These calculated values have been blurred a little, so none is exact

α-Al2O3 [R-3c, No. 167], Y_Al-Y_Al pair by approximate HSE06 → Ec − ε(+/0) 6.97 eV
wurtzite GaN [P63mc], B on Ga's site next to Mn on Ga's site by approximate HSE06 → Ec − ε(2+/+) 2.21 eV
cubic O3Y2, point defect N_O by approximate HSE06 → Ec − ε(0/−) 3.24 eV
monoclinic HfO2 [P21/c, No. 14], point defect Al_Hf by approximate HSE06 (remark: the host may rearrange around Al_Hf(+1)) → Ec − ε(+/0) 4.55 eV